Surrogate-model predictions

[ML-predicted r2SCAN+rVV10] BaPd (010) on top of ZrMo2 (110): work of separation (WoS) = 1.9 J m⁻²
[ML-predicted r2SCAN+rVV10] InSb (111)A on top of Na2Te (111): work of separation (WoS) = 0.5 J m⁻²
[ML-predicted r2SCAN+rVV10] Y5Ge3 (0001) on top of Sb2Te3 (0001) (remark: this method failed a lab check: work of separation): work of separation (WoS) = 2.2 J m⁻²
[ML-predicted r2SCAN+rVV10] Ti2C (110) on top of LaOCl (001) (remark: this method failed a lab check: work of separation): work of separation (WoS) = 0.8 J m⁻²
[ML-predicted r2SCAN+rVV10] YIr2 (111) on top of Cr3Si (100): work of separation (WoS) = 4.3 J m⁻²
[ML-predicted r2SCAN+rVV10] I4/mcm Mo5Si3(101) on Pnma MoGe2(001): work of separation (WoS) = 3.8 J m⁻²
[ML-predicted r2SCAN+rVV10] ThRh3 (110) on top of CuGaTe2 (110) (remark: this method failed a lab check: work of separation): work of separation (WoS) = 2.7 J m⁻²
[ML-predicted r2SCAN+rVV10] TmAu (111) on top of TiS3 (001) (remark: this method failed a lab check: work of separation): work of separation (WoS) = 2.6 J m⁻²
[ML-predicted r2SCAN+rVV10] YZn (100) on top of MgB2 (10-10): work of separation (WoS) = 4.6 J m⁻²
[ML-predicted r2SCAN+rVV10] R3m CsGeI3(11-20) on I-42d CuPN2(110): work of separation (WoS) = 0.4 J m⁻²
[ML-predicted r2SCAN+rVV10] NaCl (110) on top of SrHfO3 (010): work of separation (WoS) = 1 J m⁻²
[ML-predicted r2SCAN+rVV10] YB2 (10-10) on top of InTe (100): work of separation (WoS) = 1.8 J m⁻²